Estimates, from a fitted model

compound | ML-estimated band gap energy [eV]
B2 Fe1 In1 O6, 2.7
Ag1 Ca4 H13 Zr1, 2.9
Fm-3m K2OsI6, 1.3
P21/c Rb2P4PtCl2O8, 4.3
Ga2 K6 Mg1 Te7, 2.2
Bi2Ga3.2Cr0.8O9, 2.5
Sr0.1411Ba1.6229H2.529I, 3.1
rhombohedral Cs2 F12 Mn3 O1 (R-3m), 2.4